# Estimates from a network trained on simulations (not first-principles results)

We ran ML-RPBE on the (111) surface of YbIr2 (Fd-3m) and found that its nitrogen adsorption energy calculated with the RPBE functional is -0.7 eV.